Machine-learning estimates, not calculations

{"formula": "V3Sb(110) [Pm-3n] on a CaAg(001) [Cmcm] substrate", "xc": "ML-predicted r2SCAN+rVV10", "interfacial work of separation [J/m^2]": 2.4}
{"formula": "Ga(010)/RhSi(110) (FeSi structure)", "xc": "ML-predicted r2SCAN+rVV10", "remark": "this method has passed no lab check, and failed one on pairs that react", "interfacial work of separation [J/m^2]": 2.14}
{"formula": "HfC(100) [Fm-3m] on a Th(111) [Fm-3m] substrate", "xc": "ML-predicted r2SCAN+rVV10", "interfacial work of separation [J/m^2]": 2.47}
{"formula": "Pnma PdSi(101) on Im-3m Na(110)", "xc": "ML-predicted r2SCAN+rVV10", "interfacial work of separation [J/m^2]": 1.51}
{"formula": "CuAu3(111) [Pm-3m] on a GaS(0001) [P63/mmc] substrate", "xc": "ML-predicted r2SCAN+rVV10", "remark": "this method failed a lab check: work of separation", "interfacial work of separation [J/m^2]": 0.39}
{"formula": "Sc3InN(111) [Pm-3m] on a MgO2H2(0001) [P-3m1] substrate", "xc": "ML-predicted r2SCAN+rVV10", "remark": "this method failed a lab check: work of separation", "interfacial work of separation [J/m^2]": 0.55}
{"formula": "Fm-3m YH2(110) on P63/mmc NiSb(10-11)", "xc": "ML-predicted r2SCAN+rVV10", "interfacial work of separation [J/m^2]": 2.32}
{"formula": "Nb5Si3(110) [I4/mcm] on a RuP2(010) [Pnnm] substrate", "xc": "ML-predicted r2SCAN+rVV10", "remark": "this method failed a lab check: work of separation", "interfacial work of separation [J/m^2]": 3.58}